Estimated by a model fitted to DFT

Q: What does ML-r2SCAN+rVV10 give for I4/mmm Mn2Au(110) on Cmc21 Mg2PN3(100) (remark: this method failed a lab check: work of separation)?
A: The interface separation energy is 1.2 J m⁻².

Q: What does ML-r2SCAN+rVV10 give for P-6m2 WC(11-20) on P63/mmc WSe2(0001) (remark: this method failed a lab check: work of separation)?
A: The interface separation energy is 1 J m⁻².

Task: estimate the ML-r2SCAN+rVV10 result for V(110) on C(001) (diamond structure) (remark: this method failed its lab check).
Answer: work of interfacial separation per unit area 5.2 J m⁻²

Task: estimate the ML-r2SCAN+rVV10 result for PbSb2O6(10-12) (P-31m) covered by HfMo2(100) (Fd-3m) (remark: this method failed a lab check: work of separation).
Answer: interface separation energy 4.2 J m⁻²

Task: estimate the ML-r2SCAN+rVV10 result for Zr(10-11) (P63/mmc) covered by Ti2InN(0001) (P63/mmc).
Answer: interface separation energy 3.9 J m⁻²

Task: estimate the ML-r2SCAN+rVV10 result for Cmcm Fe3Al2Si4(021) on P42/mnm ZnF2(110) (remark: this method failed a lab check: work of separation).
Answer: interface separation energy 1.2 J m⁻²

Q: What does ML-r2SCAN+rVV10 give for NiS(10-11) (R3m) covered by Nb3B4(001) (Immm)?
A: The interface separation energy is 3.5 J m⁻².

Task: estimate the ML-r2SCAN+rVV10 result for La2O3(0001) (P-3m1) covered by NdCd(111) (Pm-3m) (remark: this method failed a lab check: work of separation).
Answer: interface separation energy 1.2 J m⁻²